Estimates, from a fitted model

For each compound: ML-estimated E_g^dir [electron volts]; ML-estimated hardness [GPa]; ML-estimated energy gap [eV]
Fe0.41Al1.59O3: 3.5 14.7 3.10
Sn0.46In0.54S: 1.6 1.31 1.14
Si0.046Ge0.945Sn0.0063Pb0.0027: 0.8 6.3 0.66
Cs2AgBiBr3.3I2.7: 2.3 0.72 2.10
SrCu3Si4S12: 2.9 3.12 2.43
LiNdO2: 5.4 5.6 5.08
Cu(SiP)3: 1.3 7.7 1.40
Eu3Li2Sn2O8: 2.1 6.4 2.21